{"formula": "tetragonal lead hafnium selenide (PbHfSe3)", "sg": "I4/m, tetragonal", "case": "(110) facet", "xc": "ML-r2SCAN", "ionization energy [eV]": 5.13}
{"formula": "SrMg5P4", "sg": "P-3m1", "case": "(0001) surface", "xc": "ML-r2SCAN", "ionization energy [eV]": 4.06}
{"formula": "Cs2BaP2O6", "sg": "R-3m", "case": "(10-14) surface", "xc": "ML-r2SCAN+rVV10", "ionization energy [eV]": 4.36}
{"formula": "hexagonal Sr3Ba3Sb2N2 (11-20)", "sg": "P6_3/mmc, hexagonal", "xc": "ML-r2SCAN+rVV10", "ionization energy [eV]": 2.09}
{"formula": "hexagonal yttrium rubidium telluride (YRbTe2)", "sg": "P-62m, hexagonal", "case": "(10-10) facet", "xc": "ML-r2SCAN+rVV10", "ionization energy [eV]": 4.34}
{"formula": "InTeS", "sg": "P21/c", "case": "(10-2) surface", "xc": "ML-r2SCAN+rVV10", "ionization energy [eV]": 5.37}
{"formula": "Na2Cd2S3", "sg": "P21/c", "case": "(001) surface", "xc": "ML-r2SCAN", "ionization energy [eV]": 4.75}
{"formula": "monoclinic Al2SiO5 (11-1)", "sg": "C2, monoclinic", "xc": "ML-r2SCAN", "ionization energy [eV]": 7.79}